{"compound": "glassy Mg0.53N0.06H0.41 (mass density 1.725 g cm⁻³)", "method": "ML-r2SCAN with HSE06's shift", "remark": "a learned potential made the glass; this method failed a lab check", "n at 633 nm": 2.191}
{"compound": "amorphous P61Mg39 oxide", "method": "ML-r2SCAN with HSE06's shift", "remark": "a learned potential made the glass; this method failed a lab check", "n at 633 nm": 1.541}
{"compound": "amorphous Si67Nb24P9 oxide", "method": "ML-r2SCAN with HSE06's shift", "remark": "a learned potential made the glass; this method failed a lab check", "n at 633 nm": 1.621}
{"compound": "amorphous In72Ge22Al6 oxide", "method": "ML-r2SCAN with HSE06's shift", "remark": "a learned potential made the glass; this method failed a lab check", "n at 633 nm": 2.020}
{"compound": "glassy B-Si (35 at.% Si, balance B, mass density 2.982 g cm⁻³)", "method": "ML-r2SCAN with HSE06's shift", "remark": "a learned potential made the glass; this method failed a lab check", "n at 633 nm": 3.67}
{"compound": "glassy Zr0.68P0.2Si0.12O2.1", "method": "ML-r2SCAN with HSE06's shift", "remark": "a learned potential made the glass; this method failed a lab check", "n at 633 nm": 1.957}
{"compound": "glassy germanium magnesium oxynitride (Mg/(Ge+Mg) = 0.04, N/(N+O) = 0.35)", "method": "ML-r2SCAN with HSE06's shift", "remark": "a learned potential made the glass; this method failed a lab check", "n at 633 nm": 1.923}
{"compound": "glassy Zn0.6Ti0.4O1.4", "method": "ML-r2SCAN with HSE06's shift", "remark": "a learned potential made the glass; this method failed a lab check", "n at 633 nm": 2.175}
{"compound": "glassy In0.56Sn0.34Si0.1O1.72", "method": "ML-r2SCAN with HSE06's shift", "remark": "a learned potential made the glass; this method failed a lab check", "n at 633 nm": 2.037}
{"compound": "amorphous Sn40Si25As20Lu15 oxide", "method": "ML-r2SCAN with HSE06's shift", "remark": "a learned potential made the glass; this method failed a lab check", "n at 633 nm": 1.835}
{"compound": "amorphous Hf52Si41Al7 oxide", "method": "ML-r2SCAN with HSE06's shift", "remark": "a learned potential made the glass; this method failed a lab check", "n at 633 nm": 1.805}
{"compound": "glassy Ta0.38B0.37Sn0.17Ba0.08O1.93", "method": "ML-r2SCAN with HSE06's shift", "remark": "a learned potential made the glass; this method failed a lab check", "n at 633 nm": 1.872}
{"compound": "glassy Y0.74Al0.19Hf0.07O1.53", "method": "ML-r2SCAN with HSE06's shift", "remark": "a learned potential made the glass; this method failed a lab check", "n at 633 nm": 1.946}
{"compound": "glassy hafnium yttrium oxynitride (Y/(Hf+Y) = 0.49, N/(N+O) = 0.7)", "method": "ML-r2SCAN with HSE06's shift", "remark": "a learned potential made the glass; this method failed a lab check", "n at 633 nm": 2.504}
{"compound": "glassy hafnium magnesium silicon aluminum oxynitride (Mg/(Hf+Mg+Si+Al) = 0.21, Si/(Hf+Mg+Si+Al) = 0.17, Al/(Hf+Mg+Si+Al) = 0.06, N/(N+O) = 0.37)", "method": "ML-r2SCAN with HSE06's shift", "remark": "a learned potential made the glass; this method failed a lab check", "n at 633 nm": 2.149}
{"compound": "glassy La0.49Ta0.34Zn0.17O1.76", "method": "ML-r2SCAN with HSE06's shift", "remark": "a learned potential made the glass; this method failed a lab check", "n at 633 nm": 2.066}
{"compound": "glassy Zr0.39Ti0.35Y0.26O1.87", "method": "ML-r2SCAN with HSE06's shift", "remark": "a learned potential made the glass; this method failed a lab check", "n at 633 nm": 2.201}
{"compound": "glassy Si0.56Hf0.28B0.16O1.92", "method": "ML-r2SCAN with HSE06's shift", "remark": "a learned potential made the glass; this method failed a lab check", "n at 633 nm": 1.626}
{"compound": "glassy Mg0.77Ti0.14La0.09O1.19", "method": "ML-r2SCAN with HSE06's shift", "remark": "a learned potential made the glass; this method failed a lab check", "n at 633 nm": 1.852}
{"compound": "glassy Sn0.5Ge0.27W0.23O2.23", "method": "ML-r2SCAN with HSE06's shift", "remark": "a learned potential made the glass; this method failed a lab check", "n at 633 nm": 1.925}
{"compound": "amorphous Si94La4Al2 oxynitride with 30% N", "method": "ML-r2SCAN with HSE06's shift", "remark": "a learned potential made the glass; this method failed a lab check", "n at 633 nm": 1.669}
{"compound": "glassy aluminum boron gallium oxynitride (B/(Al+B+Ga) = 0.19, Ga/(Al+B+Ga) = 0.17, N/(N+O) = 0.45)", "method": "ML-r2SCAN with HSE06's shift", "remark": "a learned potential made the glass; this method failed a lab check", "n at 633 nm": 1.875}
{"compound": "amorphous Ta52Ti41Bi7 oxide", "method": "ML-r2SCAN with HSE06's shift", "remark": "a learned potential made the glass; this method failed a lab check", "n at 633 nm": 2.244}
{"compound": "non-crystalline Hf0.71In0.23C0.06 (mass density 2.861 g cm⁻³)", "method": "ML-r2SCAN with HSE06's shift", "remark": "a learned potential made the glass; this method failed a lab check", "n at 633 nm": 2.71}
{"compound": "amorphous Sn83W10Ga7 oxide", "method": "ML-r2SCAN with HSE06's shift", "remark": "a learned potential made the glass; this method failed a lab check", "n at 633 nm": 2.063}
{"compound": "glassy Ge0.51In0.49O1.75", "method": "ML-r2SCAN with HSE06's shift", "remark": "a learned potential made the glass; this method failed a lab check", "n at 633 nm": 1.932}
{"compound": "glassy silicon aluminum hafnium oxynitride (Al/(Si+Al+Hf) = 0.34, Hf/(Si+Al+Hf) = 0.15, N/(N+O) = 0.5)", "method": "ML-r2SCAN with HSE06's shift", "remark": "a learned potential made the glass; this method failed a lab check", "n at 633 nm": 1.933}
{"compound": "amorphous Te51Zr30Ba10Hf9 oxide", "method": "ML-r2SCAN with HSE06's shift", "remark": "a learned potential made the glass; this method failed a lab check", "n at 633 nm": 2.060}
{"compound": "amorphous Hf66Ta26Nb8 oxide", "method": "ML-r2SCAN with HSE06's shift", "remark": "a learned potential made the glass; this method failed a lab check", "n at 633 nm": 2.119}
{"compound": "glassy Ga0.45Si0.39Zn0.16O1.61", "method": "ML-r2SCAN with HSE06's shift", "remark": "a learned potential made the glass; this method failed a lab check", "n at 633 nm": 1.690}
{"compound": "amorphous Ge77Bi18Al5 oxide", "method": "ML-r2SCAN with HSE06's shift", "remark": "a learned potential made the glass; this method failed a lab check", "n at 633 nm": 1.792}
{"compound": "amorphous Te30La26Ti22W22 oxide", "method": "ML-r2SCAN with HSE06's shift", "remark": "a learned potential made the glass; this method failed a lab check", "n at 633 nm": 2.076}